Estimates, from a fitted model

# ML-estimated band gap [eV]; ML-estimated static relative permittivity; ML-estimated enthalpy of formation ΔH_f [eV atom⁻¹]; ML-estimated Debye temperature [kelvins]; ML-estimated bulk modulus [GPa]
Ti1.3Sn0.7Se3O12: 3.42, 19.7, -1.4, 350, 39.7
BaCsNb3O10Sr: 3.36, 63, -3.0, 377, 87
GaNdO8V2: 3.02, 12.4, -2.7, 418, 110
RbCs2AsS3.9Se0.1 (I-42m): 2.79, 7.2, -1.1, 146, 16.5
Cs3Bi0.52Sb1.48I9: 1.88, 14.3, -1.0, 110, 12.5
YCo2O4: 1.64, 11.7, -2.3, 486, 175
Lu3Pb10Br3O13: 2.85, 19.6, -1.9, 173, 34.2
Ir0.06W0.94O3 (Pm-3m): 2.40, 72, -2.1, 414, 172
Nb0.66Ta0.34BO4: 4.37, 16.0, -2.9, 736, 273
Rb2Te2HgCl4: 2.42, 11.8, -1.2, 141, 15.8
Te0.99Se0.01: 0.35, 40.1, -0.02, 152, 19.3
Cr2CsO8Sb: 1.89, 8.2, -1.8, 245, 25.0
MnZnGe6H6O6: 2.53, 8.3, -0.9, 293, 38.1
BrDyO0.4S0.6: 3.76, 11.0, -2.7, 200, 35.4
B2BaSe4: 2.85, 9.7, -0.9, 199, 27.6
K2LaS7Zr2: 1.97, 24.6, -1.9, 261, 40.3